ML estimates for real and hypothetical materials (not calculations):

1. amorphous Si50La35Sc15 oxynitride with 21% N: ML-r²SCAN (remark: a learned potential made the glass) per-atom formation energy -2.93 eV atom⁻¹
2. CaNb$_7$N$_{13}$ in P$\bar{1}$, #2: ML-r²SCAN elastic shear modulus 88 GPa
3. Fe$_3$Be$_{17}$ in Im$\bar{3}$, #204: ML-r²SCAN plasma energy ħω_p 2.40 eV
4. Cs$_2$TlIBr$_2$ in I4/mmm, #139: ML-r2SCAN+rVV10 hole effective mass 0.62 mₑ
5. FeAl$_3$Si$_2$ (001)/scandium tantalate (010): ML-r2SCAN+rVV10 (remark: this method failed a lab check) ideal work of separation (W$_{sep}$) 1.51 J/m2
6. Ra$_2$MnUO$_6$ in P2$_1$/m, #11: ML-r2SCAN+U elastic shear modulus 46.8 GPa
7. W$_3$SiN$_6$ in I$\bar{4}$m2, #119: ML-GGA-PBEsol bulk modulus B 302 GPa
8. gallium antimonide/HgZnSe (37.5% Hg) heterojunction on a (001) In$_{0.4375}$Ga$_{0.5625}$As substrate: ML-HSE06 with spin–orbit coupling (remark: this method failed a lab check) conduction band offset (Hg$_{0.375}$Zn$_{0.625}$Se relative to GaSb) -0.90 eV
9. Ti in Im-3m, dilute Sc solute: ML-r²SCAN solution energy relative to the elemental solute 0.56 eV
10. trigonal germanium dioxide (10$\bar{1}$0)/cubic copper(I) iodide (100) heterostructure: ML-r2SCAN+rVV10 with HSE06 band edges valence band offset (GeO$_2$ relative to CuI) -3.38 eV
11. Au$_2$V$_2$O$_7$ in P$\bar{1}$, #2: ML-r2SCAN+U elastic shear modulus 15.5 GPa
12. Ta$_8$SbSe in P4, #75, interstitial selenium diffusion, path: the easiest: ML-r2SCAN on a learned potential's paths E$_m$ 1.31 eV
13. glassy Zn$_{0.63}$Si$_{0.24}$Y$_{0.13}$O$_{1.305}$: ML-r²SCAN (remark: a learned potential made the glass) static dielectric constant ε$_0$ 11.3
14. BaCaBiSbO$_6$ in P222, #16: ML-GGA-PBEsol elastic shear modulus 58 GPa
15. CuPt$_2$O$_4$ in P2/m, #10, (001) surface plane, from the bulk band edges: ML-r²SCAN ionization potential 5.25 eV
16. LuGaI in bilayer form: ML-r2SCAN+rVV10 (remark: this method failed a lab check) work of adhesion (W$_{ad}$) 0.253 J/m2